Estimates, from a fitted model

For each compound: ML-estimated thermal conductivity [W/mK]; ML-estimated formation enthalpy [eV per atom]
Ce0.005Sr1.995Nb2O7, 1.4, -3.2
VZnN, 13, -0.70
NdSbIr, 5.9, -0.9
Lu2.97Rh0.03Al5O12, 9, -3.6
CrOF, 8, -2.7
Nb0.76Mo0.24, 63, -0.08
Yb0.02Ge0.5MgSi0.5O0.03N2, 13, -1.1
H2HfTeO6 [R3], 3.5, -1.9
Sc6CrAsSe6, 1.9, -1.7
CoHfB2, 24, -0.79
LiLu(WO4)2, 3.1, -2.7
Sr2Nd2Fe2SiO10, 2.6, -3.0
TiCoSn0.3Sb0.7, 12, -0.58
LuScS3, 2.0, -2.2
ZnTiSe3, 1.2, -1.0
Rb3SmCl6, 0.8, -2.4
RbMnS2, 1.7, -1.1
ZrFeSb, 9, -0.59
Hf3Al4Ni3, 16, -0.63
ZnI4O11, 1.2, -0.53
MgSbSe3, 1.1, -0.67
BaCaSi, 1.3, -0.50
Ca2ZnAs2, 2.1, -1.0
Y2SiSe5 [Pnma], 1.3, -1.5